Output of a DFT surrogate for real and hypothetical materials:

Sc2GeP (I41/amd), (100) surface
functional: ML-r2SCAN
meta-GGA (r2SCAN) adsorption energy for *S: -1.72 eV

amorphous C89B11 oxide
functional: ML-r2SCAN
remark: a learned potential made the glass
ε$_{s}$: 4.62

Cd2MgTe3 (Cc), (010) surface
functional: ML-r²SCAN+rVV10
ionization potential: 5.79 eV

CoMgBaN$_{2}$ (C2/m, monoclinic)
functional: ML-r2SCAN
m$_{h}$*: 2.96 m0

KMgFeO2 (Cccm), at 300 K
functional: ML-r²SCAN+U
lattice contribution to thermal conductivity in the isotopically pure limit: 3.9 W m-1 K-1

Pt$_{6}$U$_{3}$Rb$_{4}$KS$_{15}$ (Fmmm, orthorhombic)
functional: ML-HSE06
estimated electronic band gap: 1.75 eV

ZnYSnS$_{3}$ (Pnma, orthorhombic)
functional: ML-r²SCAN+rVV10
shear modulus: 24.0 GPa

ZnPd$_{2}$Li$_{2}$ (P-3m1, trigonal)
functional: ML-r²SCAN+rVV10
bulk elastic modulus: 77 GPa

SmVO$_{4}$(010) [C2/c] with a BiGaO$_{3}$(100) overlayer
functional: ML-r²SCAN+rVV10 with HSE06 band edges
remark: 4f levels left out
VBO (BiGaO$_{3}$ − SmVO$_{4}$): 0.99 eV

RbF(100)/SrMg$_{2}$N$_{2}$(0001) junction
functional: ML-r²SCAN+rVV10
remark: this method failed a lab check
work of separation: 0.50 J/m²

interface of InAs with Al$_{0.125}$Ga$_{0.875}$As$_{0.625}$Sb$_{0.375}$ on a (110) GaSb substrate
functional: ML-HSE06 + SOC
remark: this method failed a lab check
CBO (Al$_{0.125}$Ga$_{0.875}$As$_{0.625}$Sb$_{0.375}$ − InAs): 0.27 eV

Ag(001) deposited on B-type pentoxide-structured Nb$_{2}$O$_{5}$(110)
functional: ML-r²SCAN+rVV10 with HSE06 band edges
φ$_{Bn}$: 1.12 eV

Ru(0001) deposited on wurtzite-structured GaN(11−20)
functional: ML-r²SCAN+rVV10
remark: this method failed a lab check
work of separation: 2.46 J/m²

amorphous Ga0.8Ge0.2O1.6 on 4H-SiC
functional: ML-r²SCAN with hybrid band edges
remark: a learned potential made the glass; this method failed a lab check
electron injection barrier: -0.82 eV

NbIr in contact with diamond(100)
functional: ML-r2SCAN
interfacial energy γ: 4.07 J/m²

Hf$_{0.25}$Te$_{0.42}$S$_{0.33}$ glass
functional: ML-r²SCAN+rVV10
remark: a learned potential made the glass
dens.: 6.36 g cm⁻³